Properties predicted by machine learning for materials that may not exist

Within ML-r2SCAN meta-GGA, PZT 20/80 (Cmm2, orthorhombic) is found to have a hole Fröhlich parameter αh of 1.78. YBi2O4Br (P4/mmm, tetragonal) was studied in ML-r2SCAN meta-GGA, where its hole Fröhlich parameter αh equals 2.69. Within ML-r2SCAN+rVV10 and r2SCAN, matlockite-type strontium fluoroiodide is found to have a hole Fröhlich parameter αh of 5.1. LaTl3In9BiTe15 (Cm) was studied in ML-r2SCAN+rVV10 and r2SCAN, where its hole Fröhlich parameter αh equals 1.43. Rb2Na14Zr3O14 (Immm, orthorhombic) was studied in ML-r2SCAN meta-GGA, where its hole Fröhlich parameter αh equals 10.1. RaSrMgSbP (I-4) was studied in ML-r2SCAN+rVV10 and r2SCAN, where its hole Fröhlich parameter αh equals 1.19. Within ML-r2SCAN+rVV10 and r2SCAN, LaAgTeO (C2/m, monoclinic) is found to have a hole Fröhlich parameter αh of 1.40. InGeAsSe (P3m1, trigonal) was studied in ML-r2SCAN+rVV10 and r2SCAN, where its hole Fröhlich parameter αh equals 0.206. Ba2MgAs2 (Cmc2_1, orthorhombic) was studied in ML-r2SCAN+rVV10 and r2SCAN, where its hole Fröhlich parameter αh equals 1.16. Within ML-r2SCAN meta-GGA, Na9Y3Nb4B6O28 (P2_1/c, monoclinic) is found to have a hole Fröhlich parameter αh of 10.0. Within ML-r2SCAN meta-GGA, K4V2O7 (C2/m) is found to have a hole Fröhlich parameter αh of 12.2. Within ML-r2SCAN meta-GGA, Ra2B2O5 (P-1, triclinic) is found to have a hole Fröhlich parameter αh of 11.0.